The numbers that follow are not calculations or measurements: all are machine-learned estimates of what the specified method would give. Some random noise has been added.

Within estimated r2SCAN+rVV10, the relaxed separation work for Au(111) on zircon-type YVO4(100) with 12.3 atoms of P per square nanometre between them (remark: this method failed a lab check: a work of adhesion's change between two substrates) comes to 0.1 J/m2.
In the estimated r2SCAN description of the Pb(001)/WO2(111) (tugarinovite structure) boundary decorated with 7.3e14 Mg atoms per square centimetre (remark: not checked against measurements), the relaxed adhesion energy (work per area to split the interface, minimized over which surface keeps the impurity) is 1.1 J/m².
Estimated r2SCAN interfacial work of separation (both surfaces relaxed, impurity retained by the one that binds it more strongly) for Rh(001) on β-silicon nitride-type Si3N4(0001) with H at 0.80 monolayer coverage trapped beneath the film (remark: not checked against measurements): about 1.24 J/m².
Modelling Ag(111) on ZrO2(-111) (baddeleyite structure) with Cl impurities at 1.4e15 cm⁻² between them (remark: not checked against measurements) with estimated r2SCAN, one finds that the relaxed work of separation (impurity left on the energetically preferred surface) is about 0.30 J/m².
Checked the estimated r2SCAN work of separation (relaxed separated slabs minus the joined interface, per unit area, with the impurity on its preferred side) for TaN(110) (rock salt structure) covered first with 7.3e14 N atoms per square centimetre and then with Tl(0001) (remark: not checked against measurements) and got 0.41 J/m2.
Evaluating the work of separation for Tl(0001) in contact with B-ended W2B(001) (CuAl2 structure) across an interface containing F at 8.1 atoms per nm² (remark: this method has passed no lab check, and failed one on pairs that react) with estimated r2SCAN+rVV10 gives 0.61 J/m2.
